# Output of a DFT surrogate for materials that may not exist

ML-DFT-r2SCAN run on Ti2RhPt6 (space group C2/m) finished: R(650 nm) = 62.6 %
ML-DFT-r2SCAN run on BaRuGa3 (space group Cmcm) finished: R(650 nm) = 52.0 %